Neural-network predictions for materials that may not exist (not calculations):

Within ML-r²SCAN, TaNb3SnPd3 [C2/m] is found to have an energy of the lowest-lying plasmon of 16.0 eV.